| Crystal | Symmetry | System | Functional | Remark | Result |
|---|---|---|---|---|---|
| tetragonal InNaSe2 | I-42d | - | ML-HSE06 with spin-orbit coupling where it matters, over all directions | - | CBM effective mass 0.23 m₀ |
| monoclinic HfSi2O6 | C2/c | neutral O vacancy, oxygen chemical potential at its upper limit | ML-r²SCAN | - | E_form 5.8 eV |
| tetragonal Cd4TeSeS2 | I-42m | Cl-for-Te substitution | ML-HSE | further charges may be stable | trap level E_t − E_v (1+/0) 1.6 eV |
| tetragonal Al15Ga4Cu | P4/mmm | - | ML-r²SCAN | - | Drude plasma energy ħΩ_p 9.7 eV |
| Th10Al3Sb3 | P-62m | - | ML-r²SCAN | - | Drude plasma energy ħΩ_p 2.5 eV |
| Hf4Hg2N | Fd-3m | - | ML-r²SCAN | - | bulk resistivity at room temperature 123 μΩ·cm |
| (121) tetragonal Au4V surface | I4/m | - | ML-r²SCAN | - | γ_surf 1.1 J m-2 |
| tetragonal CrTe3O8H | P4/mbm | - | ML-r2SCAN+U | - | CBM effective mass 2.6 m₀ |